# ML estimates for possibly hypothetical materials (not simulated directly)

When SrYRh2Zn (space group Imm2) is calculated with ML-r²SCAN, the hydrostatic bulk modulus is 86 GPa.